Estimated by a model fitted to DFT

Task: estimate the surrogate HSE06 result for Br on O's site next to Sn on Ga's site in β-Ga2O3.
Answer: binding energy (positive if they attract) (between neutral defects) -0.83 eV

Q: What does ML-estimated HSE06 give for the Ca_Be-Mg_Be complex in alpha-BeO (remark: shallow levels aren't counted)?
A: The ε(+2/+1) above the valence band maximum is 0.01 eV.

Q: What does ML-HSE06 give for Al on Si's site next to a vacancy of Si in α-quartz SiO2 (remark: shallow levels aren't counted)?
A: The transition level for -3/-4 relative to the VBM is 6.11 eV.

Task: estimate the ML-HSE06 result for the Ru interstitial [+2] in ZnS (zinc-blende).
Answer: migration barrier 1.28 eV

Task: estimate the ML-estimated r2SCAN result for calcium hopping via vacancies in SiC (space group F-43m) (3C, on Si's site, paired with a vacancy of Si, charge +2).
Answer: migration enthalpy 5.42 eV

Q: What does ML-estimated HSE06 give for the nearest-neighbour pair of interstitial Ni and an extra Si atom between lattice sites in c-Si?
A: The Fermi-level-dependent binding energy at mid-gap is 0.61 eV.

Q: What does estimated HSE06 give for one Co atom in an interstitial position with a single H interstitial as its nearest neighbour in BN (space group F-43m)?
A: The binding energy (positive if they attract) (Co_i(+1) + H_i(+1) → Co_i–H_i(+2)) is 0.01 eV.

Task: estimate the surrogate HSE06 result for Mg on Ge's site next to Zn on Ge's site in diamond-cubic Ge (space group Fd-3m).
Answer: binding energy of the complex formed via Mg_Ge(-2) + Zn_Ge(-2) + h⁺ → Mg_Ge–Zn_Ge(-3) -0.75 eV

Task: estimate the ML-predicted HSE06 result for S on O's site next to interstitial vanadium (V, which isn't a vacancy) in θ-Al2O3 (space group C2/m).
Answer: binding energy (positive if they attract) (S_O(0) + vanadium_i(+2) → S_O–vanadium_i(+2)) 0.13 eV

Q: What does ML-HSE06 give for the As_N-Li_Al pair in wurtzite AlN (remark: shallow levels aren't counted)?
A: The (+1/0) level measured from the valence band maximum is 1.93 eV.

Q: What does ML-estimated HSE06 give for a complex of a silver atom occupying an indium site and an extra, interstitial fluorine atom in bixbyite In2O3 (space group Ia-3)?
A: The complex binding energy, Ag_In(-1) + F_i(-1) → Ag_In–F_i(-2) is 0.07 eV.

Q: What does surrogate HSE06 give for Sr on Zr's site next to interstitial vanadium (V, which isn't a vacancy) in monoclinic ZrO2 (space group P21/c) (remark: shallow levels aren't counted)?
A: The (0/-) level relative to the valence band maximum is 3.64 eV.

Q: What does surrogate HSE06 give for migration of interstitial Co in CdTe (space group F-43m) (zinc-blende, charge +1)?
A: The energy barrier for diffusion (excluding formation) is 0.49 eV.

Q: What does surrogate HSE06 give for Be on Hf's site next to N on O's site in HfZrO4 (space group Pc) (an ordered alloy) (remark: shallow levels aren't counted)?
A: The +1/0 level relative to the VBM is 2.51 eV.

Q: What does surrogate HSE06 give for Y at an In site next to a vacancy on the Zn site in crystalline InGaZnO4, with Ga and Zn ordered in rows (remark: shallow levels aren't counted)?
A: The 0/-2 ionization level above the VBM is 1.17 eV.

Task: estimate the ML-estimated r2SCAN result for interstitially diffusing Pd, q = 0 in HfO2 (polar orthorhombic).
Answer: rate-limiting migration barrier 1.22 eV